Ba5Mo3S11 in Aem2 by ML-r²SCAN => ε<sub>∞</sub> (r2SCAN) 7.09
HgMn(SeO<sub>4</sub>)<sub>2</sub> in C2/m by ML-HSE => high-frequency dielectric constant 3.15
CaMgZn<sub>4</sub>N<sub>4</sub> in Pm by ML-HSE => high-frequency dielectric constant 6.18
Cs<sub>2</sub>SiSe<sub>3</sub> in C2/m by ML-r²SCAN => ε<sub>∞</sub> (r2SCAN) 3.69
BaLa<sub>5</sub>F<sub>17</sub> in P1 by ML-r²SCAN => high-frequency dielectric constant 2.66
YbSi<sub>2</sub>B<sub>3</sub>H<sub>5</sub> in P6<sub>4</sub>22 by ML-HSE => high-frequency dielectric constant 5.63
Li3PSe4 in Pmn21 by ML-HSE => high-frequency dielectric constant 4.39
Li<sub>2</sub>IrAlSeS<sub>3</sub> in P1 by ML-r²SCAN => high-frequency dielectric constant 6.66